README: all listed values are machine-learned estimates of what the stated method would give and should not be cited as calculations or measurements. Some random noise has been added.

ML-estimated HSE06 puts the interstitial detachment energy (cost of moving the added interstitial far from the cluster, all species neutral) for Co at an interstitial site bound to the vacancy-dopant cluster AlV in silicon at about 3.0 eV.
For the relaxed separation energy per unit area of Sb(0001)/TiO2(110) (rutile structure) with 12.5 S atoms per square nanometre between film and substrate (remark: not checked against measurements), ML-estimated r2SCAN yields 0.20 J/m2.
Evaluating the relaxed work of separation (impurity left on the energetically preferred surface) for the Rh(111)/tetragonal zirconia-type HfO2(001) interface after the addition of 9.2 H atoms per square nanometre (remark: this method failed a lab check: a work of adhesion's change between two substrates) with ML-estimated r2SCAN+rVV10 gives 0.8 J/m2.
What does ML-estimated r2SCAN give for the interfacial segregation energy of a single Al interstitial at the Ca/Si(111) interface (remark: an idealized interface)? -2.74 eV.
In ML-estimated HSE06, the neutral-interstitial binding energy associated with Ge (Fd-3m) containing an extra Ta atom between lattice sites attached to a complex of one vacancy and two Se on adjoining lattice sites is 2.7 eV.
Entry for an extra Cu atom between lattice sites with Mg at a site normally held by Si as its nearest neighbour in silicon: ML-estimated HSE06 neutral-pair binding energy (positive when the pair is more stable than its separate neutral parts) = 1.88 eV.
For the pair stabilization energy (energy saved by combining two neutral defects into a neutral complex) of Bi at a site normally held by O and one Se atom in place of a host O atom side by side in SnO2, ML-estimated HSE06 yields -0.04 eV.
Here the binding energy (cost of moving the two defects far apart, all species neutral) for one F atom in place of a host N atom paired with Au occupying one Ga site at nearest-neighbour distance in wurtzite GaN is given by ML-estimated HSE06 as 3.7 eV.
For the pair binding strength (energy by which the neutral pair lies below its separate neutral constituents) for Ta substituting for Si next to Ga at a site normally held by Ge in SiGe, ordered as zinc blende (the real alloy is random), the ML-estimated HSE06 value is 0.69 eV.
In this work, the binding energy (neutral pair relative to its separate neutral parts, positive if bound) for S at an interstitial site as a nearest neighbour of an interstitial Au atom in HfSiO4 at the ML-estimated HSE06 level is 1.6 eV.
Next is Sn occupying one Si site in the first coordination shell of Hf occupying one Si site in SiGe, where ML-estimated HSE06 puts the binding energy (separated minus paired, all defects neutral) at 0.28 eV.
ML-estimated HSE06 puts the binding energy (drop in energy from two distant neutral defects to one neutral pair) for Pd on the Si sublattice paired with C on the Si sublattice at nearest-neighbour distance in Si at about 0.4 eV.
